formula; method; result
6H-SiC (000-1)/Yb3Ge5 interface; ML-r2SCAN; interfacial energy γ 2.06 J/m2
monolayer GaTe on W(110); ML-r2SCAN+rVV10; unrelaxed interfacial cleavage energy 1.35 J/m2